{"compound": "SrAgP(10-10) [P63/mmc]/SrTiO3(100) [Pm-3m] interface", "method": "ML-r²SCAN+rVV10", "remark": "this method failed a lab check", "work of separation [J/m²]": 0.80}
{"compound": "Im-3m Na(100) on Fd-3m ZnAl2O4(111)", "method": "ML-r²SCAN+rVV10", "remark": "this method failed a lab check", "work of separation [J/m²]": 2.10}
{"compound": "Fe3NbTi2", "space_group": "P4/mmm, #123", "system": "(102) face", "method": "ML-r2SCAN", "surface formation energy [J/m²]": 2.49}
{"compound": "Ni3BaO6", "space_group": "C2/m, #12", "system": "neutral O vacancy, O-rich conditions", "method": "ML-r²SCAN+U", "energy of formation [eV]": 1.56}
{"compound": "Mg2ThS4", "space_group": "Imma", "system": "Mg on Th's site", "method": "ML-r²SCAN with HSE06 band edges", "remark": "further charges may be stable", "transition level ε(0/−) measured from the VBM [eV]": 0.78}
{"compound": "GaSb/Hg0.6875Cd0.3125Se on GaSb(001)", "method": "ML-HSE06 with spin–orbit coupling", "remark": "this method failed a lab check", "conduction band offset ΔE_c (positive if lower in GaSb) [eV]": -1.15}
{"compound": "Na(110)/BeAl2O4(100) (olivine structure) stack", "method": "ML-r²SCAN+rVV10", "remark": "this method failed a lab check", "work of separation [J/m²]": 1.30}
{"compound": "C16H10HgN4S4", "space_group": "C2", "method": "ML-r²SCAN+rVV10", "directionally averaged lattice thermal conductivity κ_l at room temperature for a monoisotopic composition (Peierls–Boltzmann equation, r2SCAN) [W/m-K]": 0.98}
{"compound": "Ca3LaC2N4F5", "space_group": "Cm, #8", "system": "Ca interstitial migration, ion charge: 2, path: the easiest", "method": "ML-HSE06 on a learned potential's paths", "E_m [eV]": 0.86}
{"compound": "LuBiV2O8", "space_group": "I-4m2", "method": "ML-r2SCAN", "K_0 [GPa]": 137}
{"compound": "Sn(100)/PbF2(111) (fluorite structure) stack", "method": "ML-r²SCAN+rVV10 with HSE06 band edges", "barrier height Φ_Bn [eV]": 2.12}
{"compound": "glassy (SnO2)0.958(In2O3)0.042", "method": "ML-r²SCAN with HSE06's shift", "remark": "a learned potential made the glass; this method failed a lab check", "estimated optical gap E_opt from Tauc extrapolation [eV]": 2.14}
{"compound": "a-Al2O3–largely disordered Ru3Ta interface", "method": "ML-r2SCAN", "remark": "a learned potential made the glass; this method failed a lab check", "Φ_m,eff [eV]": 4.41}
{"compound": "FeMnCr6", "space_group": "P21/c, #14", "system": "(001) face", "method": "an ML model of the study of adsorption in HSE06+D4 (starting from r²SCAN's structures)", "CO adsorption energy (HSE06+D4) [eV]": -2.37}
{"compound": "Si/Si0.78125Ge0.21875 on Si0.5Ge0.5(001)", "method": "ML-HSE06 with spin–orbit coupling", "remark": "this method failed a lab check", "valence band offset ΔE_v (positive if lower in Si0.78125Ge0.21875) [eV]": -0.10}
{"compound": "Fe3Si on InGaP2(001)", "method": "ML-r2SCAN", "areal energy density of the interface [J/m²]": 1.60}
{"compound": "Au2AgCsTe2", "space_group": "C2/m, #12", "method": "ML-r²SCAN+rVV10", "effective mass (holes) [m0]": 0.43}
{"compound": "GdRu2P2", "space_group": "I4/mmm", "system": "(301) surface", "method": "ML-r2SCAN", "ΔE_O* (r2SCAN) [eV]": -1.38}
{"compound": "glassy 52MgO·44ZrO2·4TiO2", "method": "ML-r2SCAN", "remark": "a learned potential made the glass", "low-frequency dielectric constant": 17.7}
{"compound": "NbCrN on Si(111), with segregated Ir", "method": "ML-r²SCAN with HSE06 band edges", "remark": "this method failed a lab check", "barrier height Φ_Bn [eV]": 0.51}
{"compound": "Pd2ScGe", "space_group": "Fm-3m, #225", "system": "(210) face", "method": "ML-r2SCAN", "surface formation energy [J/m²]": 1.33}
{"compound": "Ti5Si3(10-10) [P63/mcm]/InGaZnO4(11-20) [R3m]", "method": "ML-r²SCAN+rVV10 with HSE06 band edges", "remark": "this method failed a lab check", "barrier height Φ_Bn [eV]": -0.19}
{"compound": "lithium peroxide", "space_group": "P63/mmc, #194", "system": "substitutional F impurity at the O site", "method": "ML-HSE06", "remark": "further charges may be stable", "transition level ε(+/0) measured from the VBM [eV]": 0.61}
{"compound": "Cu2CdZrO5", "space_group": "R-3, #148", "method": "ML-PBEsol+U", "remark": "without LO-TO splitting", "ω_max(Γ) [1/cm]": 659}